Q: What does ML-RPBE give for the (210) surface of orthorhombic Ba3PdAg2 intermetallic (space group No. 62)?
A: The adsorption energy of H by RPBE is -0.33 eV.

Q: What does ML-DFT (r2SCAN) give for triclinic Li8Be5B6Se18 (space group No. 2)?
A: The estimated band gap is 2.81 eV.